A fitted model's guesses for known or invented materials.

We ran ML-r2SCAN+rVV10 on amorphous Ge36Ga7Te45S12 (remark: a learned potential made the glass) and found that its gravimetric density is 5.1 g/cm3.
We ran ML-DFT (r2SCAN) on non-crystalline Fe73Zr9Ba9P9 (remark: a learned potential made the glass) and found that its gravimetric density is 6.6 g/cm3.
We ran ML-r2SCAN+rVV10 on amorphous Hf91Y6La3 oxynitride with 74% N (remark: a learned potential made the glass) and found that its gravimetric density is 9.8 g/cm3.
When glassy 58.4ZrO2–29.2TeO2–12.4Y2O3 (mol%) is calculated with ML-r2SCAN+rVV10 (remark: a learned potential made the glass), the gravimetric density is 5.4 g/cm3.
We ran ML-r2SCAN+rVV10 on glassy 64HfO2–14.3La2O3–21.7ZrO2 (mol%) (remark: a learned potential made the glass) and found that its gravimetric density is 7.8 g/cm3.
We ran ML-r2SCAN+rVV10 on glassy 72.3SiO2–21.3MgO–6.4Ta2O5 (mol%) (remark: a learned potential made the glass) and found that its gravimetric density is 3.2 g/cm3.
When glassy 33.3Ta2O5–38.7ZrO2–28TiO2 (mol%) is calculated with ML-r2SCAN+rVV10 (remark: a learned potential made the glass), the gravimetric density is 6.5 g/cm3.
We ran ML-r2SCAN+rVV10 on glassy Ge49Si8Ag7Te36 (remark: a learned potential made the glass) and found that its gravimetric density is 5.5 g/cm3.
When amorphous Zr22As11Se67 is calculated with ML-r2SCAN+rVV10 (remark: a learned potential made the glass), the gravimetric density is 4.8 g/cm3.
When glassy 36.1Ta2O5–55.8ZrO2–8.2BaO (mol%) is calculated with ML-r2SCAN+rVV10 (remark: a learned potential made the glass), the gravimetric density is 6.8 g/cm3.
We ran ML-r2SCAN+rVV10 on glassy Al0.83Sr0.17O0.678N0.491 (remark: a learned potential made the glass) and found that its gravimetric density is 3.4 g/cm3.
We ran ML-r2SCAN+rVV10 on amorphous B67Ta33 oxide (remark: a learned potential made the glass) and found that its gravimetric density is 4.4 g/cm3.
When amorphous Ta64La31Si5 oxide is calculated with ML-r2SCAN+rVV10 (remark: a learned potential made the glass), the gravimetric density is 7.2 g/cm3.
When amorphous Zn81Si19 oxide is calculated with ML-r2SCAN+rVV10 (remark: a learned potential made the glass), the gravimetric density is 4.8 g/cm3.
When non-crystalline Ni66Al32P2 is calculated with ML-DFT (r2SCAN) (remark: a learned potential made the glass), the gravimetric density is 6.9 g/cm3.
We ran ML-r2SCAN+rVV10 on amorphous Fe50Ta27Ge23 oxide (remark: a learned potential made the glass) and found that its gravimetric density is 5.8 g/cm3.
We ran ML-DFT (r2SCAN) on non-crystalline Fe77B13Si10 (remark: a learned potential made the glass) and found that its gravimetric density is 7.1 g/cm3.
We ran ML-r2SCAN+rVV10 on glassy As12Se63Te25 (remark: a learned potential made the glass) and found that its gravimetric density is 4.8 g/cm3.
We ran ML-r2SCAN+rVV10 on glassy 56.1TeO2–13.4B2O3–22HfO2–8.5P2O5 (mol%) (remark: a learned potential made the glass) and found that its gravimetric density is 5.1 g/cm3.
When glassy Ga13Te42Se45 is calculated with ML-r2SCAN+rVV10 (remark: a learned potential made the glass), the gravimetric density is 5.1 g/cm3.
When amorphous Sn28Zn25Ga24In23 oxide is calculated with ML-r2SCAN+rVV10 (remark: a learned potential made the glass), the gravimetric density is 6.2 g/cm3.
We ran ML-r2SCAN+rVV10 on amorphous Hf41Ta30Y29 oxide (remark: a learned potential made the glass) and found that its gravimetric density is 8.0 g/cm3.
We ran ML-DFT (r2SCAN) on non-crystalline Co45Fe39Zr16 (remark: a learned potential made the glass) and found that its gravimetric density is 8.0 g/cm3.
When glassy 72.4La2O3-17.2HfO2-10.3BaO (mol%) is calculated with ML-r2SCAN+rVV10 (remark: a learned potential made the glass), the gravimetric density is 6.4 g/cm3.
When non-crystalline Fe68Zr12Ni16Hf4 is calculated with ML-DFT (r2SCAN) (remark: a learned potential made the glass), the gravimetric density is 8.1 g/cm3.
When amorphous P70Al30 oxide is calculated with ML-r2SCAN+rVV10 (remark: a learned potential made the glass), the gravimetric density is 2.5 g/cm3.
When amorphous Ge5Si6Te70S19 is calculated with ML-r2SCAN+rVV10 (remark: a learned potential made the glass), the gravimetric density is 4.9 g/cm3.
We ran ML-r2SCAN+rVV10 on glassy 61.2HfO2–25Ta2O5–13.7MgO (mol%) (remark: a learned potential made the glass) and found that its gravimetric density is 8.4 g/cm3.
We ran ML-r2SCAN+rVV10 on amorphous Si82Zr14Al4 oxide (remark: a learned potential made the glass) and found that its gravimetric density is 2.6 g/cm3.
We ran ML-r2SCAN+rVV10 on amorphous Ba48Al46Si6 oxynitride with 41% N (remark: a learned potential made the glass) and found that its gravimetric density is 4.5 g/cm3.
We ran ML-r2SCAN+rVV10 on glassy 86.8SiO2-7.7B2O3-2.2Y2O3-3.3TiO2 (mol%) (remark: a learned potential made the glass) and found that its gravimetric density is 2.3 g/cm3.
When glassy 53MgO–44SnO2–3WO3 (mol%) is calculated with ML-r2SCAN+rVV10 (remark: a learned potential made the glass), the gravimetric density is 5.2 g/cm3.